A fitted model's guesses (not calculations):

[ML-r2SCAN+rVV10] triclinic Mn₃Tl₂Zn₃InTe₆N₃ in P-1: shear modulus μ = 13.6 GPa